compound, functional, interfacial energy σ [J/m^2]
LaZn/6H-SiC(0001) contact, ML-r²SCAN, 1.4
ScGe/CdTe(001) contact, ML-r²SCAN, -0.1
Ni₃Ge/α-Ga₂O₃(112̄0) contact, ML-r²SCAN, 1.9
TiAl₃/Si(110) contact, ML-r²SCAN, 1.0
"Co₂Si/Si(111) contact, with segregated C", ML-r²SCAN, 0.7
ScNiSi/SiGe(100) contact, ML-r²SCAN, 0.8
Sr5Ge3 on 4H-SiC(000-1), ML-r²SCAN, 1.6
FeAl on 3C-SiC(110), ML-r²SCAN, 2.3
WSi₂/H-terminated diamond(111) contact, ML-r²SCAN, 1.4
Ta₃Au/AlAs(110) contact, ML-r²SCAN, 1.1
LaSi/4H-SiC(0001̄) contact, ML-r²SCAN, 1.8
AuAl₂/InAs(110) contact, ML-r²SCAN, 0.7
AuIn₂/GaAs(110) contact, ML-r²SCAN, 0.8
ScAu on GaP(001), ML-r²SCAN, -0.1
Pd2B on AlGaN2(10-10), ML-r²SCAN, 1.4
Rh/β-Ga₂O₃(100) contact, ML-r²SCAN, 2.5
Pd5B2 on GaN(000-1), ML-r²SCAN, 1.4
TaGe2 on GaN(0001), ML-r²SCAN, 1.9
LaSi/BP(001) contact, ML-r²SCAN, 0.2
MoN/GaAs(100) contact, ML-r²SCAN, -2.2
Ti₃Pt₅/GaN(0001̄) contact, ML-r²SCAN, 1.5
Yb₃Ge₅/Cd₂SeTe(001) contact, ML-r²SCAN, -0.3
NbPtSi/GaAs(100) contact, ML-r²SCAN, 1.3
PtGa2 on diamond(110), ML-r²SCAN, 4.3
Hf₂Ni/CdSe(0001̄) contact, ML-r²SCAN, -0.4
Zr₆FeAl₂/6H-SiC(0001̄) contact, ML-r²SCAN, 1.1
Au2Bi on SiGe(001), ML-r²SCAN, 0.4
ZrOs/CdSe(0001̄) contact, ML-r²SCAN, 0.2
ZrOs₂/β-Ga₂O₃(100) contact, ML-r²SCAN, -1.3
Hf3Si2 on BAs(001), ML-r²SCAN, 1.0
Pd₂Ge/3C-SiC(100) contact, ML-r²SCAN, 1.4
MgIr₂/GaSb(100) contact, ML-r²SCAN, 0.6